Properties predicted by machine learning for materials that may not exist (not simulated directly):

ML-r2SCAN+rVV10 run on 1L-SnSe2/NiSi2(110) finished: unrelaxed work of separation = 0.51 J/m²
ML-r2SCAN+rVV10 run on 1L-PtTe2/Pb(110) finished: unrelaxed work of separation = 0.55 J/m²
ML-r2SCAN+rVV10 run on 1L-HfS2/Ag(100) finished: unrelaxed work of separation = 0.78 J/m²
ML-r2SCAN+rVV10 run on 1L-BiOI/Zr(10-10) finished: unrelaxed work of separation = 1.19 J/m²
ML-r2SCAN+rVV10 run on 1L-GeSe/Pd(110) finished: unrelaxed work of separation = 3.49 J/m²
ML-r2SCAN+rVV10 run on 1L-BiOI/WSi2(110) finished: unrelaxed work of separation = 0.60 J/m²
ML-r2SCAN+rVV10 run on 1L-PtTe2/Sc(0001) finished: unrelaxed work of separation = 2.25 J/m²
ML-r2SCAN+rVV10 run on monolayer MoTe2 on Fe(110) finished: unrelaxed work of separation = 1.43 J/m²
ML-r2SCAN+rVV10 run on 1L-TiS3/NiSi2(111) finished: unrelaxed work of separation = 0.62 J/m²
ML-r2SCAN+rVV10 run on 1L-MoSe2/Zn(10-10) finished: unrelaxed work of separation = 0.43 J/m²
ML-r2SCAN+rVV10 run on 1L-Bi2Se3/Al(111) finished: unrelaxed work of separation = 0.49 J/m²
ML-r2SCAN+rVV10 run on monolayer HfSe2 on Ni(111) finished: unrelaxed work of separation = 1.13 J/m²